Neural-network predictions for materials that may not exist

ML-r2SCAN+rVV10 run on hexagonal NiRaSe3 (#194) finished: plasma frequency = 1.7 eV
ML-r²SCAN run on monoclinic Zr12RbP2C3 (#12) finished: plasma frequency = 2.0 eV
ML-r²SCAN run on Sc3Al3Zn10FeNi10Au2 (R3m) finished: plasma frequency = 3.1 eV
ML-r²SCAN run on orthorhombic CuSiAg2S4 (#51) finished: plasma frequency = 1.8 eV
ML-r²SCAN run on monoclinic ZnGa6Sb2Au27 (#7) finished: plasma frequency = 4.3 eV
ML-r²SCAN run on monoclinic Zn6C3O2 (#12) finished: plasma frequency = 3.4 eV
ML-r²SCAN run on monoclinic Au5SrBa8 (#12) finished: plasma frequency = 1.8 eV
ML-r²SCAN run on monoclinic Ni6Cu2Fe2Sc5P6 (#10) finished: plasma frequency = 1.8 eV
ML-r²SCAN run on YGa2Ge (P4/mmm) finished: intraband plasma energy at the r2SCAN level = 7.4 eV
ML-r²SCAN run on Mo3Ge2 (I4/mcm) finished: plasma frequency = 3.6 eV
ML-r²SCAN run on hexagonal AlAuSc (#187) finished: plasma frequency = 4.9 eV
ML-r²SCAN run on orthorhombic Pt3Rh2V (#70) finished: plasma frequency = 3.8 eV
ML-r2SCAN, from the Fermi surface run on hexagonal BeIr3Lu2 (#194) finished: mean free-carrier plasma frequency ω_pl = 3.4 eV
ML-r2SCAN+rVV10 run on rhombohedral Bi2TlTe4 (#166) finished: plasma frequency = 2.7 eV
ML-r²SCAN run on monoclinic Te5In2Al2 (#12) finished: plasma frequency = 1.7 eV
ML-r²SCAN run on rhombohedral RhSnCoZr2 (#155) finished: plasma frequency = 2.0 eV
ML-r²SCAN run on Sr6PdPt (R-3) finished: plasma frequency = 2.2 eV
ML-r²SCAN run on tetragonal V5Ta2Ti (#139) finished: plasma frequency = 4.4 eV
ML-r²SCAN run on orthorhombic Bi2AlIn8 (#71) finished: plasma frequency = 5.7 eV
ML-r²SCAN run on tetragonal PtMg2BaSi (#107) finished: plasma frequency = 4.0 eV
ML-r2SCAN+rVV10 run on rhombohedral La8GeP3Te4 (#166) finished: plasma frequency = 3.2 eV
ML-r²SCAN run on BaSc14Al2Pb2 (C2) finished: plasma frequency = 1.2 eV
ML-r2SCAN, from the Fermi surface run on cubic CeLaN2 (#225) finished: mean free-carrier plasma frequency ω_pl = 2.7 eV
ML-r²SCAN run on trigonal Zn3Fe4Zr2 (#164) finished: plasma frequency = 3.1 eV